README: all listed values are machine-learned estimates of what the stated method would give and should not be cited as calculations or measurements. Some random noise has been added.

Turning to the RuAl(110)/tungsten carbide-type MoC(10-10) interface with 10.9 atoms of B per square nanometre (remark: not checked against measurements), the ML-predicted r2SCAN relaxed work of separation amounts to 3.17 J/m².
The table lists the ML-predicted r2SCAN+rVV10 relaxed film-substrate work of separation for a layer of Au(001) on a substrate of rhombohedral MoB2-type MoB2(10-14) with S impurities at 2.9e14 cm⁻² sandwiched between them (remark: this method has passed no lab check, and failed one on pairs that react) as 1.4 J/m².
Property: binding energy (energy released when two neutral defects form a neutral pair); system: the first-neighbour pair formed by substitutional Ga on the Ge site and one Cu atom in place of a host Si atom in SiGe (F-43m); ML-predicted HSE06 value: 0.3 eV.
For Cd(0001)/B-ended AlB2(0001) (aluminium diboride structure) with Cl impurities at 1.8e14 cm⁻² between film and substrate (remark: not checked against measurements), we find the ML-predicted r2SCAN relaxed separation work (lower of the values for leaving the impurity on the film or on the substrate) to be 1.0 J/m².
Here the pair binding energy (neutral charge states, negative if unbound) for a defect pair in ZrSiO4 (I41/amd) with interstitial S next to Ti substituting for Si is given by ML-predicted HSE06 as 1.54 eV.
We consider the first-neighbour pair formed by Na substituting for Zn and the Zn monovacancy in zinc-blende ZnS (remark: all defects neutral), for which the ML-predicted HSE06 pairwise binding energy is 0.7 eV.
Method: ML-predicted HSE06; property: pair binding energy (energy of the isolated neutral defects minus that of the neutral pair); structure: one Co atom in place of a host Mo atom as a nearest neighbour of Sb substituting for S in monolayer MoS2; value: 1.3 eV.
Turning to a vacancy with three Bi and one Sb on neighbouring lattice sites in Si (remark: all defects neutral), the ML-predicted HSE06 cumulative binding energy amounts to about 6.75 eV.
